Estimates for ideal, clean interfaces

{"compound": "bcc Nb (100)/cubic AgSbF6 (100) interface", "method": "ML-predicted r2SCAN+rVV10", "remark": "this method failed a lab check: work of separation", "work per unit area to separate the interface into two free surfaces [J m-2]": 4.69}
{"compound": "hexagonal Ti5Si3 (10-10)/cementite-type Cr3C (010) interface", "method": "ML-predicted r2SCAN+rVV10", "work per unit area to separate the interface into two free surfaces [J m-2]": 5.15}
{"compound": "R-3c TeO3(10-11) on R-3c InF3(0001)", "method": "ML-predicted r2SCAN+rVV10", "work per unit area to separate the interface into two free surfaces [J m-2]": 0.89}
{"compound": "hexagonal Cr2AlC (0001)/trigonal Nd2O2Se (0001) interface", "method": "ML-predicted r2SCAN+rVV10", "remark": "this method failed a lab check: work of separation", "work per unit area to separate the interface into two free surfaces [J m-2]": 2.07}
{"compound": "film of Cr (110) on MgTiO3 (10−14)", "method": "ML-predicted r2SCAN+rVV10", "remark": "this method failed a lab check: a work of adhesion's change between two substrates", "reversible work per unit area to separate the interface into two free surfaces [J m-2]": 1.84}
{"compound": "monoclinic Pt5Se4 (001)/D03 LaMg3 (110) interface", "method": "ML-predicted r2SCAN+rVV10", "work per unit area to separate the interface into two free surfaces [J m-2]": 2.43}
{"compound": "orthorhombic Co2Si (100)/hexagonal Pd2Ge (10-10) interface", "method": "ML-predicted r2SCAN+rVV10", "work per unit area to separate the interface into two free surfaces [J m-2]": 4.53}
{"compound": "cubic GaN (110)/rhombohedral Bi4Te3 (10-14) interface", "method": "ML-predicted r2SCAN+rVV10", "work per unit area to separate the interface into two free surfaces [J m-2]": 1.15}
{"compound": "P-6m2 MoP(10-11) on Cmcm YSi(010)", "method": "ML-predicted r2SCAN+rVV10", "work per unit area to separate the interface into two free surfaces [J m-2]": 3.08}
{"compound": "hexagonal NdGa2 (0001)/hexagonal LiPd (0001) interface", "method": "ML-predicted r2SCAN+rVV10", "work per unit area to separate the interface into two free surfaces [J m-2]": 3.15}
{"compound": "orthorhombic PbZrO3 (001)/rhombohedral CuGaO2 (01-12) interface", "method": "ML-predicted r2SCAN+rVV10", "work per unit area to separate the interface into two free surfaces [J m-2]": 1.68}
{"compound": "cubic Sc3InN (100)/monoclinic Ta2Se3 (10-1) interface", "method": "ML-predicted r2SCAN+rVV10", "work per unit area to separate the interface into two free surfaces [J m-2]": 1.45}
{"compound": "P4/nmm ZrSiSe(001) on I4/mcm W2B(001)", "method": "ML-predicted r2SCAN+rVV10", "work per unit area to separate the interface into two free surfaces [J m-2]": 2.32}
{"compound": "tetragonal MoSi2 (110)/orthorhombic Cr3C2 (001) interface", "method": "ML-predicted r2SCAN+rVV10", "work per unit area to separate the interface into two free surfaces [J m-2]": 4.4}
{"compound": "Fm-3m TiC(100) on Fd-3m LaPt2(111)", "method": "ML-predicted r2SCAN+rVV10", "work per unit area to separate the interface into two free surfaces [J m-2]": 2.33}
{"compound": "hexagonal Zr5Al3C (10-10)/rock-salt LiH (100) interface", "method": "ML-predicted r2SCAN+rVV10", "remark": "this method failed a lab check: work of separation", "work per unit area to separate the interface into two free surfaces [J m-2]": 0.95}